compound  symmetry  theory  result
La₃Sn₇  Cmmm  ML-DFT-r2SCAN  elastic stiffness constant C33 86 GPa
Gd₈Tl₁₆Pd₇Pt  Amm2  ML-DFT-r2SCAN  magnitude of the spin polarization at the Fermi level 1.0 %
CaErSe₂  P4/mmm  ML-DFT-r2SCAN  reflection dip wavelength λ_dip 506 nm
AgAsZrS4  Cm  ML-r²SCAN shifted to the HSE06 gap  long-wavelength limit of the optical refractive index n_∞ 3.02